{"compound": "Ag6TaVS8", "space_group": "P-4m2, no. 115", "method": "ML-r²SCAN+rVV10 and r²SCAN", "infrared intensity sum [km/mol]": 937}
{"compound": "NbVAg6Po2Te2Se4", "space_group": "Pmm2, no. 25", "method": "ML-r²SCAN+rVV10 and r²SCAN", "infrared intensity sum [km/mol]": 634}
{"compound": "Se4O9", "space_group": "R-3, no. 148", "method": "ML-r²SCAN+rVV10 and r²SCAN", "infrared intensity sum [km/mol]": 9607}
{"compound": "SrHI", "space_group": "P4/nmm, no. 129", "method": "ML-r²SCAN", "infrared intensity sum [km/mol]": 2893}
{"compound": "LaGa3Cu4Te4O4", "space_group": "R3", "method": "ML-r²SCAN", "infrared intensity sum [km/mol]": 7932}
{"compound": "SrNd2CuO5", "space_group": "P4/mbm, no. 127", "method": "ML-r²SCAN and HSE06", "infrared intensity sum [km/mol]": 7241}
{"compound": "BaSrPuO6", "space_group": "P312, no. 149", "method": "ML-r²SCAN", "infrared intensity sum [km/mol]": 5650}
{"compound": "Cs4InBOs2F16", "space_group": "Cm", "method": "ML-r²SCAN and HSE06", "infrared intensity sum [km/mol]": 5361}
{"compound": "Ir2ScSbO6", "space_group": "P21/c", "method": "ML-r²SCAN+U and HSE06", "infrared intensity sum [km/mol]": 8504}
{"compound": "Rb2Li2Al2CdF12", "space_group": "P1", "method": "ML-r²SCAN", "infrared intensity sum [km/mol]": 4823}
{"compound": "K2ZnCuC3N3O12", "space_group": "C2/c, no. 15", "method": "ML-r²SCAN and HSE06", "infrared intensity sum [km/mol]": 10389}
{"compound": "Mg2GeS3", "space_group": "Cmc21, no. 36", "method": "ML-r²SCAN", "infrared intensity sum [km/mol]": 2523}